ML estimates for possibly hypothetical materials

When Sb replacing Sn in trigonal Ba3TiSn2O9 (barium titanium tin oxide) in P-3m1, No. 164 is calculated with ML-r²SCAN with HSE06 band edges (remark: further charges may be stable), the transition level above valence band (+1/0) is 3.63 eV.

We ran ML-HSE06 on Se on As's site in RhAs2 in P21/c (remark: further charges may be stable) and found that its transition level above valence band (+1/0) is 0.57 eV.

When a N vacancy defect in orthorhombic Mg3B2N4 in Pnna, No. 52 is calculated with ML-DD-RSH-CAM (remark: further charges may be stable), the transition level above valence band (+1/0) is 4.35 eV.

When a Sb-on-Ga antisite in cubic ordered Ga0.25Al0.75Sb in P-43m, No. 215 is calculated with ML-DD-RSH-CAM (remark: further charges may be stable), the transition level above valence band (+1/0) is 0.97 eV.